Within ML-r2SCAN+rVV10, Ag4 Li4 Te11 Th3 Tl2 in Cmc21, #36 is found to have an average electron effective mass of 1.0 m0.

Cs2 Mg1 O6 Pu1 in Fm-3m, #225 (at 300 K) was studied in ML-r2SCAN, where its kL (no isotope scattering) equals 4 W/mK.